Estimated by a model fitted to DFT

Within ML-estimated r2SCAN+rVV10, Nb (110)/ScB2 (10−11) (remark: this method has passed no lab check, and failed one on pairs that react) is found to have a work of separation of 3.5 J m⁻².